Estimates for ideal, clean interfaces

Q: What does surrogate r2SCAN+rVV10 give for Nb₃Si₂ (100) on hafnium nitride (100)?
A: The work of separation (WoS) is 2.5 J m-2.

Task: estimate the surrogate r2SCAN+rVV10 result for P6/mmm TaB2(10-11) on Pnnm FeSe2(101) (remark: this method failed a lab check: work of separation).
Answer: work of separation (WoS) 1.2 J m-2

Q: What does surrogate r2SCAN+rVV10 give for titanium disilicide (111) (Fddd) on TbHg (100)?
A: The work of separation (WoS) is 2.9 J m-2.

Q: What does surrogate r2SCAN+rVV10 give for Cr(110) on OsO2(110) (rutile structure) (remark: this method has passed no lab check, and failed one on pairs that react)?
A: The interfacial cleavage energy is 4 J m-2.

Task: estimate the surrogate r2SCAN+rVV10 result for LaGa₂ (101̄2) on diiridium phosphide (100).
Answer: work of separation (WoS) 3.9 J m-2

Task: estimate the surrogate r2SCAN+rVV10 result for magnesium (0001) on titanium dioxide (101) (P4₂/mnm) (remark: this method failed a lab check: work of separation).
Answer: work of separation (WoS) 1.5 J m-2

Q: What does surrogate r2SCAN+rVV10 give for Mo₃B₂ (100) on Co₂FeAl (110)?
A: The work of separation (WoS) is 4.5 J m-2.

Q: What does surrogate r2SCAN+rVV10 give for silicon ditelluride (101̄0) on calcium molybdate (112) (remark: this method failed a lab check: work of separation)?
A: The work of separation (WoS) is 0.6 J m-2.

Task: estimate the surrogate r2SCAN+rVV10 result for magnesium (101̄1) on silver indium selenide (103) (remark: this method failed a lab check: work of separation).
Answer: work of separation (WoS) 1.4 J m-2

Task: estimate the surrogate r2SCAN+rVV10 result for Ti₃AlC (111) on calcium selenide (100) (remark: this method failed a lab check: work of separation).
Answer: work of separation (WoS) 1.1 J m-2

Q: What does surrogate r2SCAN+rVV10 give for barium carbonate (001) on Ba₂TiSi₂O₈ (110)?
A: The work of separation (WoS) is 1.3 J m-2.

Q: What does surrogate r2SCAN+rVV10 give for yttrium monosilicide (010) on NdCd (110)?
A: The work of separation (WoS) is 1.7 J m-2.

Q: What does surrogate r2SCAN+rVV10 give for Nb₃Si₂ (111) on trititanium aluminide (101̄0)?
A: The work of separation (WoS) is 4.3 J m-2.

Task: estimate the surrogate r2SCAN+rVV10 result for Pb(001) on HfSi2(101) (C49 structure) (remark: this method has passed no lab check, and failed one on pairs that react).
Answer: interfacial cleavage energy 1.2 J m-2

Q: What does surrogate r2SCAN+rVV10 give for tin (100) on tin monoxide (001) (remark: this method failed a lab check: work of separation)?
A: The work of separation (WoS) is 0.3 J m-2.

Task: estimate the surrogate r2SCAN+rVV10 result for perovskite calcium stannate (001) on copper gallium sulfide (101).
Answer: work of separation (WoS) 1.3 J m-2

Q: What does surrogate r2SCAN+rVV10 give for PmPo (100) on silver (100)?
A: The work of separation (WoS) is 1.4 J m-2.

Q: What does surrogate r2SCAN+rVV10 give for thorium mononitride (100) on tin sesquisulfide (001) (remark: this method failed a lab check: work of separation)?
A: The work of separation (WoS) is 2.6 J m-2.

Q: What does surrogate r2SCAN+rVV10 give for palladium diarsenide (111) on lanthanum oxyfluoride (101) (remark: this method failed a lab check: work of separation)?
A: The work of separation (WoS) is 1.1 J m-2.

Q: What does surrogate r2SCAN+rVV10 give for Co₂AlSi₂ (112̄0) on vanadium (100)?
A: The work of separation (WoS) is 3.9 J m-2.

Q: What does surrogate r2SCAN+rVV10 give for Fm-3m Co(111) on C2/c BiO2(111) (remark: this method failed a lab check: work of separation)?
A: The work of separation (WoS) is 3.8 J m-2.

Q: What does surrogate r2SCAN+rVV10 give for Ni(111) on MgWO4(010) (wolframite structure) (remark: this method failed a lab check: a work of adhesion's change between two substrates)?
A: The interfacial cleavage energy is 0.9 J m-2.

Task: estimate the surrogate r2SCAN+rVV10 result for iridium (111)/TaN-ended tantalum nitride (112̄1) (ε-TaN type) (remark: this method has passed no lab check, and failed one on pairs that react).
Answer: interfacial cleavage energy 3.8 J m-2

Q: What does surrogate r2SCAN+rVV10 give for tetragonal yttrium disilicide (103) on RuAl₂ (111) (remark: this method failed a lab check: work of separation)?
A: The work of separation (WoS) is 2.3 J m-2.